Approximate values from a learned model for materials that may not exist

Rb2Si3Se5S2 [R-3] | ML-r2SCAN+rVV10 and r2SCAN | max. polar LO freq. 554 cm⁻¹
CaMgHf2N4 [R-3m] | ML-r2SCAN | max. polar LO freq. 666 cm⁻¹
NiAgScF6 [P-31c] | ML-r2SCAN | max. polar LO freq. 552 cm⁻¹
Sr2SiTe2Se2 [P21/m] | ML-r2SCAN and r2SCAN+rVV10 | max. polar LO freq. 428 cm⁻¹
CaIn2Se4 [Cccm] | ML-r2SCAN and r2SCAN+rVV10 | max. polar LO freq. 247 cm⁻¹
La2Te4O11 [C2/c] | ML-r2SCAN | max. polar LO freq. 814 cm⁻¹
SrCa2O3 [P-3m1] | ML-r2SCAN | max. polar LO freq. 541 cm⁻¹
cadmium metaniobate [C2/m] | ML-r2SCAN | max. polar LO freq. 902 cm⁻¹